ML-r2SCAN+rVV10 shifted to the HSE06 gap predicts that Fr1 Nd1 Po2 [R-3m, no. 166] has a n(E ⊥ c) at 589 nm of 3.45.
ML-DFT-r2SCAN gives Ag7 Ga8 Ir6 Sr4 Zn1 [P3m1, no. 156] an imaginary part of the interband dielectric function at 1.25 eV of 26.6.
ML-DFT-r2SCAN gives S1 Sc2 [Pnma, no. 62] an average phonon frequency of 216 1/cm.
ML-DFT-r2SCAN gives Pt1 Sb2 Y1 [Pnma, no. 62] an average volume per atom of 24.3 Å3/atom.
ML-HSE06 + spin-orbit coupling predicts that HgBeSe2 [R3m] has an electron DOS mass mde of 0.122 mₑ.
ML-r2SCAN+rVV10 shifted to the HSE06 gap predicts that Sr2SnInP [P2/c] has a direct absorption onset at α = 1 μm⁻¹ of 0.79 eV.
ML-DFT-r2SCAN predicts that Cu5 Zr3 [P-1, no. 2] has a CIE L* of 78.6.
ML-DFT-r2SCAN gives Ag1 S1 Se1 Y1 [P3m1, no. 156] a vibrational free energy at 1000 K of -460 meV atom⁻¹.
ML-DFT-r2SCAN gives Ag3 Hf3 Pu4 Ti2 [Pmmn, no. 59] a Poisson's ratio of 0.301.
ML-r2SCAN+rVV10 predicts that Ta2C(0001)/Cu3O4(111) [Fd-3m] has a minimum distance across the interface d_min of 2.02 Å.
ML-DFT-r2SCAN predicts that Mo2 Ta2 Ti1 [R-3m, no. 166] has a universal elastic anisotropy (AU) of 0.264.
ML-DFT-r2SCAN gives Mg6 Rh2 Sr1 [P4/mmm, no. 123] an imaginary part of the interband dielectric function at 1 eV of 25.9.
ML-DFT-r2SCAN predicts that Sc17Zn9Cu4Ni4 [P6/mmm] has a ħω_p,min of 1.80 eV.
ML-DFT-r2SCAN gives Au3 Cd1 Ce2 Pd5 Sc6 [Pmmm, no. 47] a ρλ along the most favorable axis of 12.4 ×10⁻¹⁶ Ω m².
ML-DFT-r2SCAN predicts that Cu1 Ge2 Ni3 Sr2 [P3m1, no. 156] has a ρλ along the most favorable axis of 8.7 ×10⁻¹⁶ Ω m².
ML-r2SCAN+rVV10 shifted to the HSE06 gap gives As1 N1 Sr3 [Pnma, no. 62] a birefringence Δn at 589 nm of 0.064.